Machine-learning estimates (not first-principles results)

compound; symmetry; theory; ΔEf [eV/atom]
SnPd6Ca5; Pmmm; ML-r²SCAN; -0.70
monoclinic Fr2Ni3F8; C2/m, no. 12; ML-r²SCAN+U; -2.47
RuSbO4; P21/c; ML-r²SCAN; -1.34
triclinic Ga5SeAl4; P1, no. 1; ML-r²SCAN+rVV10; -0.05